ML-r2SCAN+U and HSE06 predicts that the zirconium tantalum oxide Zr7TaO16 (space group P1) has an ionic dielectric constant of 18.9.